# Learned estimates of DFT results for real and hypothetical materials (not calculations)

ML-r2SCAN meta-GGA run on Hf2Ga on diamond(111) finished: interface energy E_int = 2.46 J/m²
ML-r2SCAN meta-GGA run on orthorhombic In1 S8 Se4 Sr11 [Imm2, #44] finished: ion-clamped dielectric constant (r²SCAN) = 5.01
ML-r2SCAN meta-GGA run on tetragonal As4 Cs4 Rb8 S15 Sc2 [I-42m, #121] (remark: without LO-TO splitting) finished: highest phonon wavenumber at q = 0 (without LO–TO splitting) = 427 cm-1
ML-r2SCAN meta-GGA run on LuLa2O4F [P4/mmm] finished: static dielectric constant = 23.1